Machine-learning estimates for possibly hypothetical materials (not simulated directly)

melt-quenched amorphous Si22.9Al6.5Ca4.6B4.2O52.5N9.3 by ML-r²SCAN+rVV10 (remark: a learned potential made the glass) => energy of formation -2.69 eV atom⁻¹
film of LiZnP(110) on InP(100) by ML-r²SCAN+rVV10 with HSE06 band edges => valence-band offset (LiZnP minus InP) 0.36 eV
Al3PtZn2 (P-3m1) by ML-PBEsol with spin–orbit coupling => electron-phonon resistivity at 300 K 12.0 micro-ohm cm
Si3Sn2Ge10F3 (I212121) by ML-r2SCAN => mean linear CTE at 300 K 7.8 ppm/K
Al3GaN4 (Pmn21), interstitial H by an ML model of the study of a defect (r²SCAN, against HSE06's band edges) (remark: further charges may be stable) => defect formation energy (DFE) with E_F at the center of the band gap, under defect-favoring growth conditions 2.28 eV
LiHfIrSi (F-43m) by ML-rev-vdW-DF2 => enthalpy of formation -0.83 eV atom⁻¹
ScC2 (C2/m), (201) surface by ML-r2SCAN => γ_surf 1.11 J/m^2
(0 0 1) ordered CuInSe0.5S1.5 surface (C2) by ML-r2SCAN => γ_surf 0.48 J/m^2
largely disordered Hf3Co/a-HfO2 stack, with 7 O/nm² at the interface by ML-r2SCAN (remark: a learned potential made the glass; this method failed a lab check) => gate electrode EWF 3.55 eV
bcc niobium, single tungsten impurity atom by ML-r2SCAN => heat of solution with respect to the pure elemental solute -0.05 eV
lithium indium molybdate (P2_1/c) by ML-r2SCAN => modulus of rigidity 37.2 GPa
Sb in Co at 550 K by ML-r2SCAN => segregation free energy at grain boundaries (ΔF_seg) -0.68 eV
junction between Al0.375Ga0.625As0.5625Sb0.4375 and In0.3125Al0.125Ga0.5625Sb on InP(001) by ML-HSE06 with spin–orbit coupling (remark: this method failed a lab check) => conduction-band offset (In0.3125Al0.125Ga0.5625Sb minus Al0.375Ga0.625As0.5625Sb0.4375) -0.03 eV
amorphous Sb45Sr33Ti22 oxide by ML-HSE06 (remark: a learned potential made the glass) => predicted E_g (with band tails) 4.22 eV
BeCdGe2As4 (I-4), interstitial H by an ML model of the study of a defect (r²SCAN, against HSE06's band edges) (remark: further charges may be stable) => defect formation energy (DFE) with E_F at the center of the band gap, under defect-favoring growth conditions 1.79 eV
O2CoGeSe4 (Pmn2_1) by ML-r²SCAN+rVV10 => effective mass of electrons 1.21 m0